ML-PBE0 gives Sc2Pt2O7 (space group Fd-3m, No. 227) (remark: without LO-TO splitting) a maximum zone-center phonon frequency (no LO-TO splitting) of 758 cm-1.